Al₃Os/ZrO₂ stack / ML-r2SCAN (remark: a learned potential made the glass) / unrelaxed work of separation 2.30 J/m2
crystalline Ag₃Re/SiO₂ stack / ML-r2SCAN (remark: a learned potential made the glass) / unrelaxed work of separation 0.28 J/m2
Zn3Ba on amorphous SiO2 / ML-r2SCAN (remark: a learned potential made the glass) / unrelaxed work of separation 1.60 J/m2
crystalline Ti3Nb on amorphous HfO2 / ML-r2SCAN (remark: a learned potential made the glass) / unrelaxed work of separation 4.26 J/m2
largely disordered Sr₃Ir/ZrO₂ stack, interfacial oxygen 4.5 nm⁻² / ML-r2SCAN (remark: a learned potential made the glass) / unrelaxed work of separation 3.24 J/m2
crystalline Ti₃Mo/ZrO₂ stack, interfacial oxygen 7 nm⁻² / ML-r2SCAN (remark: a learned potential made the glass) / unrelaxed work of separation 3.50 J/m2
crystalline ScMg on amorphous ZrO2 with 7 O/nm² between them / ML-r2SCAN (remark: a learned potential made the glass) / unrelaxed work of separation 3.78 J/m2
crystalline Zr3HfN4 on amorphous Al2O3 with 7 O/nm² between them / ML-r2SCAN (remark: a learned potential made the glass) / unrelaxed work of separation 4.14 J/m2
Hf₃Sc/HfO₂ stack, interfacial oxygen 4.5 nm⁻² / ML-r2SCAN (remark: a learned potential made the glass) / unrelaxed work of separation 3.70 J/m2
HfW on amorphous HfO2 with 2 O/nm² between them / ML-r2SCAN (remark: a learned potential made the glass) / unrelaxed work of separation 3.76 J/m2
crystalline TiCrC₂/HfO₂ stack / ML-r2SCAN (remark: a learned potential made the glass) / unrelaxed work of separation 1.44 J/m2
crystalline HfWN₂/Al₂O₃ stack, interfacial oxygen 7 nm⁻² / ML-r2SCAN (remark: a learned potential made the glass) / unrelaxed work of separation 3.92 J/m2